Properties predicted by machine learning for possibly hypothetical materials

At the ML-DFT-PBEsol level, MoBi$_3$Ge$_2$ [No. 164] shows a bulk resistivity at room temperature of 70 micro-ohm cm.

At the ML-DFT (r2SCAN) level, a Bi$_3$Nb gate on a-ZrO$_2$ (remark: a learned potential made the glass; this method failed a lab check) shows a Φ$_m$,eff of 4.36 eV.

At the ML-DFT (r2SCAN) level, the (102) surface of Ba2AuInO4 [P4/mmm] (from the bulk band edges) shows an ionization potential (IP) of 4.28 eV.

According to ML-DFT (r2SCAN), HgMn$_2$O$_4$ [No. 141] has a static dielectric constant ε$_0$ of 15.0.

According to ML-DFT (r2SCAN), SmPt2Si2 [P4/nmm] has a formation energy from the elements of -1.19 eV/atom.

At the ML-r2SCAN+rVV10 with HSE06 band edges level, I-42d CuInSe2(110) on Fd-3m Si(110), fit 3 shows a band offset VBM(film) − VBM(substrate) of -0.38 eV.

According to ML-DFT (r2SCAN), InAg$_6$Ba$_5$ [No. 71] has an estimated E$_g$ of 0.00 eV.

According to ML-DFT (r2SCAN), Zr in the Co matrix (T = 400 K) has a free energy change per solute atom on segregation from the bulk to grain boundaries of -1.00 eV.

According to ML-DFT (r2SCAN), ZnIn$_4$Si$_5$Ni$_3$Pd$_4$ [No. 166] has an unscreened plasma frequency of 5.46 eV.

At the ML model of a learned potential level, amorphous 72.6SiO$_2$·21.7Al$_2$O$_3$·5.7Ta$_2$O$_5$ shows a dens. of 2.82 g cm⁻³.

At the ML-DFT (r2SCAN) level, amorphous Co68Sn23Mo9 (remark: a learned potential made the glass; the modulus is about 15% above a fully relaxed glass's) shows an elastic modulus of 112 GPa.

According to ML-DFT (r2SCAN), Rh$_3$Sr [No. 217] has a compression modulus of 133 GPa.

At the ML-r2SCAN+rVV10 level, Ce6Mg8Te2Se15 [P4/nbm] (temperature: 300) shows a r2SCAN-BTE orientationally averaged lattice thermal conductivity at 300 K in the isotopically pure limit of 1.93 W m-1 K-1.

According to ML-RPBE, the (20$\bar{2}$1) face of VTiGeC [No. 186] has an E$_{ads}$(N) from RPBE of -0.71 eV.

According to ML-hybrid DFT (HSE06), Ge on the As site in Ge$_2$Si$_5$As [No. 164] (remark: further charges may be stable) has a (+1/0) thermodynamic transition level above the valence band edge of 0.01 eV.

According to an ML model of the study of adsorption in HSE06+D4 (starting from r2SCAN's structures), the (001) face of Bi$_2$HgCa [No. 129] has a Cl adsorption energy (HSE06+D4) of -1.13 eV.

At the ML-r2SCAN with HSE06 band edges level, P substituting for S in Hf$_2$Tb$_2$O$_5$S$_2$ [No. 139] (growth conditions most conducive to defect formation) (remark: further charges may be stable) shows a formation energy with the Fermi level at midgap of 1.44 eV.

At the ML-r2SCAN and r2SCAN+rVV10 level, Ba$_2$SiP$_2$ [No. 14] shows a static dielectric constant ε$_0$ of 16.4.

According to ML-r2SCAN+rVV10, a-Si$_{27}$Te$_{20}$Se$_{53}$ (remark: a learned potential made the glass) has a dens. of 3.77 g cm⁻³.

According to ML-r2SCAN+rVV10, a-B$_{48}$C$_{39}$H$_{13}$ (at.%, 2.262 g/cc) (remark: a learned potential made the glass) has a formation energy per atom of 0.31 eV/atom.

At the ML-DFT (r2SCAN) level, the interchange of one Ta atom and one Fe atom in Fe$_4$TaMg [No. 216] (charge: 0) shows a close anti-site pair energy of 1.03 eV.

At the ML-DFT (r2SCAN) level, Mo$_2$SmTlO$_8$ [No. 11] shows a shear modulus of 22.1 GPa.

According to ML-r2SCAN+rVV10 with HSE06 band edges, Co(0001) on top of baddeleyite-structured HfO$_2$(111) has an electron barrier height of 1.90 eV.

At the ML-r2SCAN+rVV10 with HSE06 band edges level, CuZn(110) on ScPO4(100) (zircon structure) shows an electron barrier height of 2.04 eV.

At the ML-DFT (r2SCAN) level, BiK$_2$O$_3$ [No. 12] shows a formation energy from the elements of -1.45 eV/atom.

According to ML-r2SCAN+rVV10, a-(TiO$_2$)$_{0.86}$(ZrO$_2$)$_{0.14}$ (remark: a learned potential made the glass) has an elastic modulus of 127 GPa.

According to ML-DFT (r2SCAN), the (331) face of GaTaRh$_2$ [No. 225] has an E$_{vac}$ − E$_F$ of 4.77 eV.

At the ML-r2SCAN with HSE06 band edges level, Cl on O's site in SnO2 [P42/mnm] (remark: further charges may be stable) shows a (+1/0) thermodynamic transition level above the valence band edge of 2.81 eV.

According to ML-hybrid DFT (HSE06), Dy substituting for Cu in Ga$_3$CuAs$_2$Te$_2$ [No. 115] (remark: further charges may be stable; 4f levels left out) has a (+1/0) thermodynamic transition level above the valence band edge of 0.87 eV.

At the ML-DFT (r2SCAN) level, a neutral Mg vacancy in Ba3Mg4Si4 [Immm] (Mg-rich) shows a formation energy E$_f$ of 1.26 eV.

According to ML-r2SCAN+rVV10, AcCuSiSnPt [No. 10] has a formation energy from the elements of -0.78 eV/atom.

At the ML-r2SCAN with HSE06 band edges level, Ge(100) with a Sc$_3$RuC$_4$ overlayer (remark: this method failed a lab check) shows an electron barrier height of 0.34 eV.